Learned estimates of DFT results

Fm-3m Ir(110) on P42/mnm ZnSb2O6(100) by ML-r2SCAN+rVV10 with HSE06 band edges (remark: this method failed a lab check) => electron injection barrier 0.20 eV
P6/mmm YSi2(10-11) on I222 Ag2BaSnS4(001), fit 2 by ML-r2SCAN+rVV10 with HSE06 band edges (remark: this method failed a lab check) => electron injection barrier 0.70 eV
MoSi2 (001)/AlInP2 (100) [zincblende (110)] stack by ML-r2SCAN+rVV10 with HSE06 band edges (remark: this method failed a lab check) => electron injection barrier 1.03 eV
Zr2Ni (110)/BaSe (100) stack by ML-r2SCAN+rVV10 with HSE06 band edges (remark: this method failed a lab check) => electron injection barrier 0.24 eV
LaCuO3 (01-12)/PbS (100) stack, lattice match 2 by ML-r2SCAN+rVV10 with HSE06 band edges (remark: this method failed a lab check) => electron injection barrier 0.46 eV
MgAu (100)/K3As (0001) stack, lattice match 2 by ML-r2SCAN+rVV10 with HSE06 band edges (remark: this method failed a lab check) => electron injection barrier 0.12 eV
P63/mmc AuSn(0001) on F-43m BeS(110) by ML-r2SCAN+rVV10 with HSE06 band edges (remark: this method failed a lab check) => electron injection barrier 1.67 eV
Pnma HfSi(210) on I-42d ZnSnSb2(110) by ML-r2SCAN+rVV10 with HSE06 band edges (remark: this method failed a lab check) => electron injection barrier 0.22 eV
Co2FeAl (110)/CuScO2 (11-20) stack by ML-r2SCAN+rVV10 with HSE06 band edges (remark: this method failed a lab check) => electron injection barrier 1.98 eV
WN (10-10)/cubic CdS (100) stack by ML-r2SCAN+rVV10 with HSE06 band edges (remark: this method failed a lab check) => electron injection barrier 0.84 eV
ThIr5 (0001)/BaSi2O5 (100) stack by ML-r2SCAN+rVV10 with HSE06 band edges (remark: this method failed a lab check) => electron injection barrier 2.24 eV
Co2AlSi2 (0001)/Ba2ZnN2 (001) stack by ML-r2SCAN+rVV10 with HSE06 band edges (remark: this method failed a lab check) => electron injection barrier 0.91 eV
Ti5Si3 (10-10)/monoclinic HfO2 (10-1) stack by ML-r2SCAN+rVV10 with HSE06 band edges (remark: this method failed a lab check) => electron injection barrier 1.09 eV
TaRu (110)/rhombohedral MoS2 (0001) stack by ML-r2SCAN+rVV10 with HSE06 band edges (remark: this method failed a lab check) => electron injection barrier 0.62 eV
CoSi2 (111)/Ba3As2O8 (0001) stack by ML-r2SCAN+rVV10 with HSE06 band edges (remark: this method failed a lab check) => electron injection barrier 4.51 eV
Al (111)/Na2S5 (001) stack by ML-r2SCAN+rVV10 with HSE06 band edges (remark: this method failed a lab check) => electron injection barrier 1.68 eV